Crystal; Space group; Theory; Predicted energy gap [eV]
KAgB2Cl8; P-1; ML-r²SCAN+rVV10; 4.37
Hf3C2As; P63/mmc; ML-r2SCAN; 0.00